These calculated values have been blurred a little, so none is exact

| compound | space group | case | theory | remark | result |
|---|---|---|---|---|---|
| diamond cubic Si | - | interstitial O next to the P_Si substitutional defect | approximate HSE06 | - | reaction energy gain for P_Si(+1) + O_i(0) → P_Si–O_i(+1) 0.71 eV |
| beta-Ga2O3 | C2/m | first-neighbour pair formed by the C_O substitutional defect and substitutional In on the Ga site | approximate HSE06 | - | energy gain upon C_O(-2) + In_Ga(0) → C_O–In_Ga(-2) -0.58 eV |
| monoclinic HfO2 | - | Ba at a Hf site paired with F substituting for O | approximate HSE06 | the host may rearrange around Ba_Hf–F_O(+2); a lower state of Ba_Hf–F_O(+2) may be missing; the host may rearrange around Ba_Hf(+1); a lower state of Ba_Hf(+1) may be missing | stabilization energy of the pair in Ba_Hf(+1) + F_O(+1) → Ba_Hf–F_O(+2) 0.79 eV |
| hafnon, HfSiO4 | - | O monovacancy adjacent to a vacant O site | approximate HSE06 | - | fixed-charge binding energy (q = +2) 0.65 eV |
| InGaZnO4 | P2/m | W_In substitutional defect immediately neighbouring interstitial H, an ordered alloy | approximate HSE06 | - | binding energy (positive if they attract) (between neutral defects) -0.42 eV |
| wurtzite GaN | - | As_N-V_N pair | approximate HSE06 | - | reaction energy gain for As_N(0) + v_N(0) → As_N–v_N(0) 0.95 eV |
| monoclinic ZrO2 | P21/c | Ga on the Zr sublattice immediately neighbouring substitutional Ta on the Zr site | approximate HSE06 | - | fixed-charge binding energy (q = +1) 0.18 eV |
| low quartz (SiO2) | - | nearest-neighbor pair of a Li interstitial and a vacant Si site | approximate HSE06 | v_Si(-3) may not be converged | binding energy (attraction positive) for v_Si(-3) + Li_i(+1) → v_Si–Li_i(-2) 5.14 eV |
| bixbyite Sc2O3 | - | vacancy of O next to a vacancy of Sc | approximate HSE06 | - | energy released by the reaction v_O(+2) + v_Sc(-3) → v_O–v_Sc(-1) 2.4 eV |
| zinc-blende CdTe | F-43m | Te vacancy paired with a Te vacancy | approximate HSE06 | - | fixed-charge binding energy for v_Te(0) + v_Te(0) → v_Te–v_Te(0) 0.17 eV |
| α-Al2O3 | R-3c | Cl_O-La_Al complex | approximate HSE06 | - | binding energy when E_F lies at mid-gap 0.81 eV |
| w-AlN | - | substitutional lithium on the aluminum sublattice beside a hafnium atom occupying an aluminum site | approximate HSE06 | - | fixed-charge binding energy (q = +1) 0.19 eV |